Calculated results with some random noise added

Crystal & Case & Theory & Remark & Result \\
\hline
α-Al2O3 & C on O's site next to interstitial H & approximate HSE06 & the host may rearrange around C_O–H_i(-3) & ε(-1/-3) referenced to the valence band edge 8 eV \\
polar orthorhombic HfO2 & diffusing Ti interstitials [+2], unpaired electrons: 2 & approximate r2SCAN & r2SCAN's barrier changed by +0.40 eV from the smaller supercell to the larger, so it may not be converged in the cell's size; If the spin changes on the way, to 0 unpaired electrons, the barrier in r2SCAN could be as low as 2.57 eV & migration barrier (along [0 0 1]) 2.74 eV \\